Surrogate-model predictions

Q: What does estimated r2SCAN+rVV10 give for the ZrN(001)–CuAu(101) interface (remark: this method has passed no lab check, and failed one on pairs that react)?
A: The work of separation is 2.34 J/m².

Q: What does estimated r2SCAN+rVV10 give for B2 HoHg(110) on a triclinic CaGe₂O₅(101̄) substrate (remark: this method failed a lab check: work of separation)?
A: The work of separation is 2.79 J/m².

Q: What does estimated r2SCAN+rVV10 give for Fm-3m MgO(100) on R-3m LiRhO2(10-14)?
A: The work of separation is 2.76 J/m².

Q: What does estimated r2SCAN+rVV10 give for Tl(0001) on N-ended Ta2N(−12−11) (ε-Fe2N structure) (remark: this method has passed no lab check, and failed one on pairs that react)?
A: The work of separation is 1.37 J/m².

Task: estimate the estimated r2SCAN+rVV10 result for P63/mmc Ti2AlC(0001) on R-3c Ni3C(10-14).
Answer: work of separation 5.07 J/m²

Q: What does estimated r2SCAN+rVV10 give for cubic ScAl₃(110) on a hexagonal Ti(101̄0) substrate?
A: The work of separation is 3.4 J/m².

Task: estimate the estimated r2SCAN+rVV10 result for P63/mmc TaS2(0001) on P63/mmc Mg(10-10).
Answer: work of separation 1.46 J/m²

Task: estimate the estimated r2SCAN+rVV10 result for orthorhombic Zr₂Se(100) on an orthorhombic Pd₇Se₄(010) substrate.
Answer: work of separation 2.36 J/m²

Q: What does estimated r2SCAN+rVV10 give for C49 HfGe₂(010) on a cubic Laves phase YRh₂(100) substrate?
A: The work of separation is 3.64 J/m².

Q: What does estimated r2SCAN+rVV10 give for cubic ScAl₃(110) on a palmierite-type Ba₃V₂O₈(0001) substrate (remark: this method failed a lab check: work of separation)?
A: The work of separation is 0.69 J/m².

Q: What does estimated r2SCAN+rVV10 give for V(110) on VB(111) (CrB structure) (remark: this method has passed no lab check, and failed one on pairs that react)?
A: The work of separation is 5.4 J/m².

Q: What does estimated r2SCAN+rVV10 give for cubic TbHg(100) on a cubic V₃Si(100) substrate?
A: The work of separation is 3.16 J/m².

Task: estimate the estimated r2SCAN+rVV10 result for I4/mmm WSi2(110) on Fm-3m Ag(111).
Answer: work of separation 2.34 J/m²

Q: What does estimated r2SCAN+rVV10 give for trigonal HfTe₂(0001) on an orthorhombic Cu₂SnTe₃(010) substrate?
A: The work of separation is 0.24 J/m².

Task: estimate the estimated r2SCAN+rVV10 result for face-centered cubic Ni(110) on a SiO₂(101) [P4₁2₁2] substrate (remark: this method failed a lab check: work of separation).
Answer: work of separation 2.2 J/m²

Q: What does estimated r2SCAN+rVV10 give for rock-salt ThGe(100) on a tetragonal PdHg(101) substrate?
A: The work of separation is 2.02 J/m².

Q: What does estimated r2SCAN+rVV10 give for monoclinic Pt₃Si(111̄) on a cubic SrHg(100) substrate?
A: The work of separation is 2.7 J/m².

Q: What does estimated r2SCAN+rVV10 give for monoclinic CuAl(001) on a tetragonal Sn(100) substrate?
A: The work of separation is 1.93 J/m².

Task: estimate the estimated r2SCAN+rVV10 result for Fddd TiSi2(001) on Pm-3m SrTl(110).
Answer: work of separation 1.67 J/m²

Q: What does estimated r2SCAN+rVV10 give for hexagonal HfB₂(101̄1) on a cubic ScPtSb(110) substrate (remark: this method failed a lab check: work of separation)?
A: The work of separation is 2.53 J/m².

Q: What does estimated r2SCAN+rVV10 give for Pm-3m TiRu(100) on Pnma LaAsTe(100) (remark: this method failed a lab check: work of separation)?
A: The work of separation is 2.72 J/m².

Q: What does estimated r2SCAN+rVV10 give for face-centered cubic Ni(100) on an orthorhombic Ti₆Ge₅(010) substrate?
A: The work of separation is 4.02 J/m².

Q: What does estimated r2SCAN+rVV10 give for hexagonal NiSb(101̄0) on a CaF2-type NiSi₂(111) substrate?
A: The work of separation is 1.24 J/m².

Task: estimate the estimated r2SCAN+rVV10 result for Fm-3m Au(111) on Pm-3m RuAl(100).
Answer: work of separation 3.3 J/m²

Q: What does estimated r2SCAN+rVV10 give for orthorhombic ScGe(001) on a tetragonal Ba₂CaWO₆(101) substrate (remark: this method failed a lab check: work of separation)?
A: The work of separation is 1.54 J/m².

Q: What does estimated r2SCAN+rVV10 give for I41/amd Sn(100) on Pm-3m ScPt3(100)?
A: The work of separation is 3.12 J/m².

Q: What does estimated r2SCAN+rVV10 give for R-3m PdCoO2(0001) on Fm-3m Li2Se(110) (remark: this method failed a lab check: work of separation)?
A: The work of separation is 1.86 J/m².

Task: estimate the estimated r2SCAN+rVV10 result for orthorhombic PtGe₂(010) on a tetragonal GeO₂(100) substrate (remark: this method failed a lab check: work of separation).
Answer: work of separation 0.65 J/m²

Q: What does estimated r2SCAN+rVV10 give for monoclinic CuNbO₃(110) on a tetragonal SnF₄(001) substrate?
A: The work of separation is 0.45 J/m².

Task: estimate the estimated r2SCAN+rVV10 result for P63/mcm Y5Si3(0001) on P6422 TaSi2(0001).
Answer: work of separation 2.88 J/m²

Task: estimate the estimated r2SCAN+rVV10 result for trigonal Ni₂In₃(101̄0) on a monoclinic MgV₂O₆(101̄) substrate (remark: this method failed a lab check: work of separation).
Answer: work of separation 0.85 J/m²

Q: What does estimated r2SCAN+rVV10 give for P63/mmc La(0001) on P63/mcm Zr5Ge3(10-10)?
A: The work of separation is 2.61 J/m².